# Surrogate-model predictions for known or invented materials

Task: estimate the ML-r2SCAN result for TaTcIrAl intermetallic (space group F-43m, #216).
Answer: Debye characteristic temperature 441 K

Task: estimate the ML-r2SCAN result for Ag5PrPt6 intermetallic (space group Immm, #71).
Answer: Debye characteristic temperature 226 K

Task: estimate the ML-r2SCAN result for PrPt4B (praseodymium platinum boride) (space group P6/mmm, #191).
Answer: Debye characteristic temperature 281 K

Q: What does ML-r2SCAN give for PaPt3 intermetallic (space group Pm-3m, #221)?
A: The Debye characteristic temperature is 218 K.

Q: What does ML-r2SCAN give for Rh2PtCu9 intermetallic (space group P4/mmm, #123)?
A: The Debye characteristic temperature is 321 K.

Task: estimate the ML-r2SCAN result for Y3Ta2Sn4 intermetallic (space group C2/m, #12).
Answer: Debye characteristic temperature 273 K

Task: estimate the ML-r2SCAN+rVV10 result for Sr3Zr2As6PtSe18 (space group Pbca, #61).
Answer: Debye characteristic temperature 198 K

Q: What does ML-r2SCAN give for Ti2AsPN6 (space group C2/m)?
A: The Debye characteristic temperature is 671 K.